{"compound": "La2SiO5(100)/Nb(110) interface", "method": "ML-r2SCAN+rVV10 with HSE06 band edges", "n-type Schottky barrier [eV]": 1.80}
{"compound": "NaTaO3(010)/Pt(001) interface", "method": "ML-r2SCAN+rVV10 with HSE06 band edges", "n-type Schottky barrier [eV]": 1.13}
{"compound": "LaAlO3(11−20)/Cd(0001) interface", "method": "ML-r2SCAN+rVV10 with HSE06 band edges", "n-type Schottky barrier [eV]": 1.25}
{"compound": "LaInO3(010)/Na(110) interface", "method": "ML-r2SCAN+rVV10 with HSE06 band edges", "n-type Schottky barrier [eV]": 1.27}
{"compound": "ZnTiO3(0001)/Ir(001) interface", "method": "ML-r2SCAN+rVV10 with HSE06 band edges", "n-type Schottky barrier [eV]": 2.30}
{"compound": "rutile-type TiO2(110)/K(110) interface", "method": "ML-r2SCAN+rVV10 with HSE06 band edges", "n-type Schottky barrier [eV]": 0.31}
{"compound": "Nb(110) on ZnTiO3(0001) (ilmenite structure)", "method": "ML-r2SCAN+rVV10 with HSE06 band edges", "n-type Schottky barrier [eV]": 0.80}
{"compound": "Sb(0001) on ZnAl2O4(001) (spinel structure)", "method": "ML-r2SCAN+rVV10 with HSE06 band edges", "n-type Schottky barrier [eV]": 2.97}
{"compound": "ZrSiO4(100)/Co(0001) interface", "method": "ML-r2SCAN+rVV10 with HSE06 band edges", "n-type Schottky barrier [eV]": 2.13}
{"compound": "TiN(001) on GaN(10−10) (wurtzite structure)", "method": "ML-r2SCAN+rVV10 with HSE06 band edges", "n-type Schottky barrier [eV]": 0.82}
{"compound": "MgSiN2(100)/Rh(111) interface", "method": "ML-r2SCAN+rVV10 with HSE06 band edges", "n-type Schottky barrier [eV]": 3.46}
{"compound": "polar orthorhombic hafnia-type ZrO2(210)/Cu(111) interface", "method": "ML-r2SCAN+rVV10 with HSE06 band edges", "n-type Schottky barrier [eV]": 2.12}
{"compound": "ZnTiO3(0001)/Ga(010) interface", "method": "ML-r2SCAN+rVV10 with HSE06 band edges", "n-type Schottky barrier [eV]": 1.57}
{"compound": "TiN(001) on Y2SiO5(001) (X2 oxyorthosilicate structure)", "method": "ML-r2SCAN+rVV10 with HSE06 band edges", "n-type Schottky barrier [eV]": 2.25}
{"compound": "MoO3(100)/CuZn(110) interface", "method": "ML-r2SCAN+rVV10 with HSE06 band edges", "n-type Schottky barrier [eV]": 0.38}
{"compound": "corundum-type Al2O3(11−20)/Li(110) interface", "method": "ML-r2SCAN+rVV10 with HSE06 band edges", "n-type Schottky barrier [eV]": 2.28}
{"compound": "polar orthorhombic hafnia-type HfO2(210)/Re(0001) interface", "method": "ML-r2SCAN+rVV10 with HSE06 band edges", "n-type Schottky barrier [eV]": 2.53}
{"compound": "layered boron nitride-type BN(0001)/Y(0001) interface", "method": "ML-r2SCAN+rVV10 with HSE06 band edges", "n-type Schottky barrier [eV]": 1.74}
{"compound": "Co(0001) on LiCl(110) (rock salt structure)", "method": "ML-r2SCAN+rVV10 with HSE06 band edges", "n-type Schottky barrier [eV]": 3.67}
{"compound": "BeO(10−10)/Cr(110) interface", "method": "ML-r2SCAN+rVV10 with HSE06 band edges", "n-type Schottky barrier [eV]": 4.99}
{"compound": "Sr-terminated SrZrO3(101)/Nb(110) interface", "method": "ML-r2SCAN+rVV10 with HSE06 band edges", "n-type Schottky barrier [eV]": 0.84}
{"compound": "CaTiO3(001)/Sb(0001) interface", "method": "ML-r2SCAN+rVV10 with HSE06 band edges", "n-type Schottky barrier [eV]": 0.86}
{"compound": "Sn(100) on LaScO3(100) (orthorhombic perovskite structure)", "method": "ML-r2SCAN+rVV10 with HSE06 band edges", "n-type Schottky barrier [eV]": 2.18}
{"compound": "LiCl(110)/Cu3Au(111) interface", "method": "ML-r2SCAN+rVV10 with HSE06 band edges", "n-type Schottky barrier [eV]": 4.08}
{"compound": "Y2Si2O7(110)/Au(111) interface", "method": "ML-r2SCAN+rVV10 with HSE06 band edges", "n-type Schottky barrier [eV]": 3.41}
{"compound": "InTaO4(−111)/Ag(001) interface", "method": "ML-r2SCAN+rVV10 with HSE06 band edges", "n-type Schottky barrier [eV]": 2.05}
{"compound": "Nb2O5(100)/NiAl(110) interface", "method": "ML-r2SCAN+rVV10 with HSE06 band edges", "n-type Schottky barrier [eV]": 0.36}
{"compound": "Sr2TiO4(001)/Ir(001) interface", "method": "ML-r2SCAN+rVV10 with HSE06 band edges", "n-type Schottky barrier [eV]": 0.70}
{"compound": "MgSiN2(100)/Bi(0001) interface", "method": "ML-r2SCAN+rVV10 with HSE06 band edges", "n-type Schottky barrier [eV]": 3.26}
{"compound": "CaZrO3(001)/Be(0001) interface", "method": "ML-r2SCAN+rVV10 with HSE06 band edges", "n-type Schottky barrier [eV]": 1.48}
{"compound": "MgGa2O4(001)/Nb(110) interface", "method": "ML-r2SCAN+rVV10 with HSE06 band edges", "n-type Schottky barrier [eV]": 0.85}
{"compound": "Ir(111) on GaN(10−10) (wurtzite structure)", "method": "ML-r2SCAN+rVV10 with HSE06 band edges", "n-type Schottky barrier [eV]": 1.67}